Estimated by a model fitted to DFT

At the ML-r²SCAN+rVV10 level, cubic SiC2N4 (100) grown on cubic TbNiSb (110) shows a W_sep of 1.3 J/m².